ML estimates for real and hypothetical materials (not calculations)

* ZrGe2/GaAs (100) Schottky junction: ML-DFT-r2SCAN interface energy per unit area 0.17 J/m^2
* RhPb2/AlP (110) Schottky junction: ML-DFT-r2SCAN interface energy per unit area 0.78 J/m^2
* MoSi2 on β-Ga2O3(010): ML-DFT-r2SCAN interface energy per unit area 1.85 J/m^2
* VNi2Ga/Ga2AsSb (001) Schottky junction: ML-DFT-r2SCAN interface energy per unit area 0.71 J/m^2
* Hf2Ni/diamond (100) Schottky junction: ML-DFT-r2SCAN interface energy per unit area 2.76 J/m^2
* Re/Cd2SeTe (001) Schottky junction: ML-DFT-r2SCAN interface energy per unit area 1.49 J/m^2
* PtBi/N-terminated diamond (110) Schottky junction: ML-DFT-r2SCAN interface energy per unit area 5.07 J/m^2
* Pd2B/GaN (0001) Schottky junction: ML-DFT-r2SCAN interface energy per unit area 1.26 J/m^2
* TiB2/InAs (110) Schottky junction: ML-DFT-r2SCAN interface energy per unit area 2.17 J/m^2
* Rh2Si/O-terminated diamond (100) Schottky junction: ML-DFT-r2SCAN interface energy per unit area -1.08 J/m^2
* Lu5Si3/Si (111) Schottky junction, with interfacial La: ML-DFT-r2SCAN interface energy per unit area 0.37 J/m^2
* Mg/Ga2AsP (001) Schottky junction: ML-DFT-r2SCAN interface energy per unit area -0.12 J/m^2
* GdB6/Si (110) Schottky junction: ML-DFT-r2SCAN interface energy per unit area 1.34 J/m^2
* PdTe/GaN (10-10) Schottky junction: ML-DFT-r2SCAN interface energy per unit area 1.53 J/m^2
* Au3Cu/AlN (0001) Schottky junction: ML-DFT-r2SCAN interface energy per unit area 1.76 J/m^2
* Ta5Si3/InAlP2 (110) Schottky junction: ML-DFT-r2SCAN interface energy per unit area 1.34 J/m^2
* TaGe2/Cd2SeTe (001) Schottky junction: ML-DFT-r2SCAN interface energy per unit area 1.17 J/m^2
* Rh2P/InGaP2 (001) Schottky junction: ML-DFT-r2SCAN interface energy per unit area 0.84 J/m^2
* Mo2B on Cd2SeTe(110): ML-DFT-r2SCAN interface energy per unit area 1.72 J/m^2
* TiNi/ZnS (001) Schottky junction: ML-DFT-r2SCAN interface energy per unit area -0.20 J/m^2
* TiNi3/Si (111) Schottky junction, with interfacial Ca: ML-DFT-r2SCAN interface energy per unit area 0.20 J/m^2
* ZrNi/Si (110) Schottky junction: ML-DFT-r2SCAN interface energy per unit area -0.32 J/m^2
* VRh/AlP (001) Schottky junction: ML-DFT-r2SCAN interface energy per unit area 0.39 J/m^2
* Nb3Rh on GaN(10-10): ML-DFT-r2SCAN interface energy per unit area 1.24 J/m^2
* ScP/Cd2SeTe (110) Schottky junction: ML-DFT-r2SCAN interface energy per unit area 0.30 J/m^2
* Ir2Si on diamond(001): ML-DFT-r2SCAN interface energy per unit area 3.79 J/m^2
* HfOs/diamond (100) Schottky junction: ML-DFT-r2SCAN interface energy per unit area 3.70 J/m^2
* Ca5Au2/InAs (100) Schottky junction: ML-DFT-r2SCAN interface energy per unit area -1.56 J/m^2
* ScNi2Ga on CdS(000-1): ML-DFT-r2SCAN interface energy per unit area -1.23 J/m^2
* YIn on InP(001): ML-DFT-r2SCAN interface energy per unit area -0.90 J/m^2
* MnCoSi/6H-SiC (000-1) Schottky junction: ML-DFT-r2SCAN interface energy per unit area 3.34 J/m^2
* TiCu on Si(110): ML-DFT-r2SCAN interface energy per unit area -0.30 J/m^2